Predictions of a model fitted to DFT for possibly hypothetical materials.

Compound; Symmetry; Theory; Result
TiCr2B2; I4/mmm; ML-r²SCAN; θD 833 K
YRuCuGe2; I-4m2; ML-r²SCAN; rms Fermi velocity ⟨v_F²⟩^(1/2) 4.44 ×10⁵ m/s